Estimates, from a fitted model

# ML-estimated energy of formation [eV/atom]; ML-estimated atomic volume [Å³]
PaF5 (#15) -3.88 15.06
CuUO4 -2.48 12.98
Sn2Pu -0.55 25.6
K2US4 -1.56 28.3
ThRb2Br6 -2.08 36.3
AgPaIBr5 -1.24 33.3
Cl23K6PaPt3 -1.53 27.3
Ta8ThCl3 -0.63 19.56